Estimated by a model fitted to DFT

According to estimated hybrid DFT (HSE06), carbon incorporated on the oxygen sublattice adjacent to copper in an interstitial position in β-Ga2O3 has a pairing energy (EF at the CBM, energy released on pairing) of 1.96 eV.
At the estimated DFT (r2SCAN) level, Y migration by the vacancy mechanism in TiO2 (P42/mnm) (rutile, on Ti's site, paired with a vacancy of Ti, charge -5) shows a migration barrier of 2.04 eV.
At the surrogate hybrid DFT (HSE06) level, antisite cadmium on the tellurium sublattice adjacent to fluorine incorporated on the tellurium sublattice in cubic CdTe (remark: shallow levels aren't counted) shows a transition level ε(-1/+1) measured down from the CBM of 0.09 eV.
At the estimated hybrid DFT (HSE06) level, diffusion of interstitial tellurium in wurtzite ZnO (q=+2) shows a migration barrier of 0.87 eV.
According to ML-predicted hybrid DFT (HSE06), Cl on N's site next to interstitial Be in wurtzite GaN (P63mc) has a pairing energy (EF at the CBM, energy released on pairing) of 0.58 eV.
According to surrogate hybrid DFT (HSE06), lutetium incorporated on the hafnium sublattice adjacent to a vacancy on the hafnium sublattice in baddeleyite-type HfO2 has a pairing energy (neutral pair from neutral constituents, energy released on pairing) of 0.87 eV.
At the estimated hybrid DFT (HSE06) level, sulfur incorporated on the silicon sublattice adjacent to tellurium incorporated on the carbon sublattice in 3C-SiC shows a pairing energy (EF at midgap, energy released on pairing) of -0.37 eV.
At the ML-estimated hybrid DFT (HSE06) level, titanium incorporated on the aluminum sublattice adjacent to copper in an interstitial position in α-Al2O3 shows a pairing energy (neutral pair from neutral constituents, energy released on pairing) of 2.78 eV.
At the surrogate hybrid DFT (HSE06) level, Si on Ge's site next to interstitial Fe in diamond-cubic Ge (Fd-3m) (remark: shallow levels aren't counted) shows a transition level ε(0/+1) measured from the VBM of 0.46 eV.
According to estimated hybrid DFT (HSE06), C on Al's site next to P on Al's site in wurtzite AlN (P63mc) has a pairing energy (EF at midgap, energy released on pairing) of -0.18 eV.
According to ML-hybrid DFT (HSE06), S on Si's site next to interstitial O in zinc-blende SiGe (F-43m) (an ordered alloy) has a pairing energy (neutral pair from neutral constituents, energy released on pairing) of 0.51 eV.
At the ML-estimated hybrid DFT (HSE06) level, Mg on In's site next to interstitial Fe in zinc-blende InP (F-43m) shows a pairing energy (EF at midgap, energy released on pairing) of 0.56 eV.
At the ML-predicted DFT (r2SCAN) level, Fe migration by the interstitial mechanism in ZrO2 (P21/c) (monoclinic, charge +4) shows a migration barrier of 2.8 eV.
According to ML-estimated DFT (r2SCAN), C migration by the vacancy mechanism in Si3N4 (P63/m) (β-phase, on N's site, paired with a vacancy of N, charge +2) has a migration barrier of 4 eV.
According to ML-estimated hybrid DFT (HSE06), a substitutional palladium dopant adjacent to a substitutional tin dopant in diamond cubic Si (Fd-3m, no. 227) has a pairing energy (EF at midgap, energy released on pairing) of 0.24 eV.
At the ML-hybrid DFT (HSE06) level, carbon incorporated on the tungsten sublattice adjacent to potassium in an interstitial position in 2H-WSe2 (remark: shallow levels aren't counted) shows a transition level ε(0/+1) measured from the VBM of 0.16 eV.